Surrogate-model predictions

monoclinic HfO2, nearest-neighbor pair of a W_Hf substitution and substitutional Br on the O sublattice | ML-estimated HSE06 | energy lowering upon pairing, Br_O(+1) + W_Hf(+2) → Br_O–W_Hf(+3): -0.22 eV
rutile GeO2, N on the O sublattice adjacent to Ta at a site normally held by Ge | ML-estimated HSE06 | complex binding energy with E_F at mid-gap: 0.25 eV
zinc-blende CdTe, complex of a Sn_Cd substitution and a F_i interstitial | ML-predicted HSE06 | binding energy (positive if they attract) (Sn_Cd(0) + F_i(-1) → Sn_Cd–F_i(-1)): 0.21 eV
wurtzite GaN (P63mc), nearest-neighbor pair of a Cl atom at an interstitial site and a Zn atom occupying a Ga site | estimated HSE06 | binding energy of the -2 complex: -0.05 eV
β-Ga2O3, one Cu atom in place of a host Ga atom paired with substitutional N on the O site at nearest-neighbour distance | estimated HSE06 | equilibrium binding energy at the conduction band's bottom: -1.05 eV
diamond cubic Si, As_Si-Pd_Si pair | ML-predicted HSE06 | binding energy (positive if they attract) (As_Si(+1) + Pd_Si(0) → As_Si–Pd_Si(+1)): 0.46 eV
HfZrO4 (Pc), substitutional gallium on the hafnium sublattice paired with sodium in place of one zirconium atom, an ordered alloy | estimated HSE06 | binding energy when E_F lies at the conduction band's bottom: -0.74 eV
zinc-blende SiGe (F-43m), nearest-neighbor pair of interstitial hydrogen and a Sn_Si substitution, an ordered alloy | ML-predicted HSE06 | pair binding energy (Sn_Si(0) + H_i(+1) → Sn_Si–H_i(+1)): 0.08 eV
h-BN (P63/mmc), P_B substitution beside nickel at a boron site | surrogate HSE06 | binding energy with pair and constituents neutral: 3.34 eV
β-Si3N4 (P63/m), Sr_Si-Y_Si pair | surrogate HSE06 | fixed-charge binding energy for Sr_Si(+1) + Y_Si(+1) → Sr_Si–Y_Si(+2): 1.11 eV
monoclinic ZrO2, Hf_Zr-W_Zr complex | ML-predicted HSE06 | binding energy of the pair in charge state 0: 0.02 eV
3C-SiC, single F interstitial and a single Na interstitial side by side | estimated HSE06 | equilibrium binding energy at the valence band's top: 0.09 eV
α-SnO, complex of Ta at a site normally held by Sn and one In atom in place of a host Sn atom at nearest-neighbour separation | ML-predicted HSE06 | E_B (neutral): 0.87 eV
α-quartz SiO2, nearest-neighbor pair of a Cu interstitial and I substituting for O | ML-predicted HSE06 | binding energy associated with I_O(+1) + Cu_i(+1) → I_O–Cu_i(+2): -0.64 eV
diamond-cubic Ge, first-neighbour pair formed by K at an interstitial site and B at a site normally held by Ge | ML-predicted HSE06 | binding energy with pair and constituents neutral: 1.04 eV
zircon, ZrSiO4, P on Si's site next to Ta on Zr's site | ML-HSE06 | neutral-state association energy: 1 eV
rutile SnO2, first-neighbour pair formed by Si at a site normally held by Sn and the Si-on-Sn substitution | ML-HSE06 | pair binding energy at total charge +1: 0.7 eV
bulk 2H-MoS2, 1NN complex of the Sr_Mo substitutional defect with Ta on the Mo sublattice | ML-predicted HSE06 | complex binding energy, Sr_Mo(0) + Ta_Mo(-1) → Sr_Mo–Ta_Mo(-1): 0.26 eV
α-Al2O3, substitutional As on the O sublattice beside Ag at an Al site | surrogate HSE06 | pair binding energy (Ag_Al(0) + As_O(+3) → Ag_Al–As_O(+3)): 3.9 eV
hexagonal La2O3 (P-3m1), tantalum atom occupying a lanthanum site paired with substitutional zinc on the lanthanum sublattice | ML-HSE06 | binding energy (positive if they attract) (Ta_La(+2) + Zn_La(0) → Ta_La–Zn_La(+2)): 0.49 eV
bixbyite In2O3, In_O-Si_In pair | ML-estimated HSE06 | energy released by the reaction In_O(+1) + Si_In(+1) → In_O–Si_In(+2): 1.45 eV
wurtzite AlN, Ga on Al's site next to Sn on Al's site | ML-estimated HSE06 | binding energy in the neutral charge state: 0.01 eV
zinc-blende GaSb (F-43m), single W atom replacing Ga with the C_Sb substitutional defect as its nearest neighbour | surrogate HSE06 | complex binding energy, C_Sb(-1) + W_Ga(0) → C_Sb–W_Ga(-1): 0.23 eV
2H-WSe2 (P63/mmc), F substituting for Se and Ta occupying one W site on neighbouring sites | ML-predicted HSE06 | energy gain upon F_Se(0) + Ta_W(-1) → F_Se–Ta_W(-1): 0.47 eV
rock-salt MgO, extra Be atom between lattice sites adjacent to the Ti_Mg substitutional defect | ML-predicted HSE06 | binding energy associated with Ti_Mg(0) + Be_i(+2) → Ti_Mg–Be_i(+2): 0.72 eV
Cu2O (Pn-3m), Re_Cu substitution beside barium substituting for copper | ML-HSE06 | binding energy (positive if they attract) (Ba_Cu(+1) + Re_Cu(0) → Ba_Cu–Re_Cu(+1)): 0.16 eV
crystalline InGaZnO4, with Ga and Zn ordered in rows, substitutional Sn on the In site in the first coordination shell of Fe at an interstitial site | estimated HSE06 | binding energy (positive if they attract) (Fermi level at the valence band's top): -1.34 eV
rhombohedral LaAlO3, P_Al-Sb_Al pair | ML-estimated HSE06 | association energy for P_Al(0) + Sb_Al(0) → P_Al–Sb_Al(0): 0.37 eV
hafnon, HfSiO4, Mo_Hf-Re_Hf pair | estimated HSE06 | binding energy (positive if they attract) (Mo_Hf(-1) + Re_Hf(-1) → Mo_Hf–Re_Hf(-2)): 0.33 eV
bixbyite Sc2O3, copper interstitial beside a zinc atom occupying a scandium site | ML-HSE06 | binding energy (positive if they attract) (Fermi level at the conduction band's bottom): 0.6 eV